Values estimated by a neural network (not first-principles results).

ML-r2SCAN+U gives MgCdSnF6 (#149) a bulk modulus of 71 GPa.
ML-r2SCAN meta-GGA gives NiIr2Au (P4mm) a bulk modulus of 246 GPa.
ML-r2SCAN meta-GGA predicts that Li2CdTi3O8 (P-1) has a bulk modulus of 117 GPa.
ML-r2SCAN meta-GGA gives Li2Mg2PdPtO6 (#62) a bulk modulus of 138 GPa.